# A fitted model's guesses for known or invented materials (not calculations)

When triclinic MgPdF₆ in #2 is calculated with ML-GW (G0W0 from r2SCAN), the predicted electronic band gap is 5.27 eV.

We ran ML-r2SCAN+rVV10 on monolayer GaSe on TiC(100) and found that its ideal work of separation (unrelaxed) is 0.40 J/m².